{"compound": "MgBi2MoO6", "space_group": "P21/c", "method": "ML-r2SCAN+U and HSE06", "high-frequency dielectric constant": 6.34}
{"compound": "Ca6SiO8", "space_group": "Fm-3m", "method": "ML-r2SCAN and HSE06", "high-frequency dielectric constant": 3.06}